# A fitted model's guesses for real and hypothetical materials

With ML-r²SCAN+rVV10, we obtain for rhombohedral TlErS2(0001) on cubic niobium-germanium(100) (remark: this method failed a lab check) a work of separation of 1.19 J/m².